Compound; Functional; Shortest interatomic distance across the interface [Å]
cubic CsCl (110)/orthorhombic AlGaN₂ (010) [wurtzite (10-10)] junction, fit 3; ML-r2SCAN+rVV10; 2.49
Fm-3m ThN(100) on Fm-3m TiN(100); ML-r2SCAN+rVV10; 2.33
tetragonal NbGa₃ (001)/tetragonal MgSb₂O₆ (100) junction; ML-r2SCAN+rVV10; 1.89
rhombohedral Cr₂O₃ (0001)/cubic VFeSb (110) junction; ML-r2SCAN+rVV10; 1.94
monoclinic PbTi₃O₇ (101)/orthorhombic AlO₂H (100) junction; ML-r2SCAN+rVV10; 1.74
hexagonal Li₃P (101̄0)/cubic HfN (100) junction; ML-r2SCAN+rVV10; 2.06
hexagonal ZrB₂ (0001)/cubic YMg (100) junction; ML-r2SCAN+rVV10; 2.52
P63/mmc Mg(0001) on P21/m PbTi3O7(001); ML-r2SCAN+rVV10; 1.95
cubic BaNbO₃ (100)/trigonal HfS₂ (0001) junction; ML-r2SCAN+rVV10; 2.76
tetragonal Mo₅Si₃ (100)/triclinic HfZrO₄ (110) [baddeleyite (110)] junction; ML-r2SCAN+rVV10; 1.98
rhombohedral Ge₄As₂Te₇ (0001)/orthorhombic Ca₂Ge (001) junction; ML-r2SCAN+rVV10; 2.81
cubic Ta (110)/tetragonal CoGa₃ (100) junction; ML-r2SCAN+rVV10; 2.54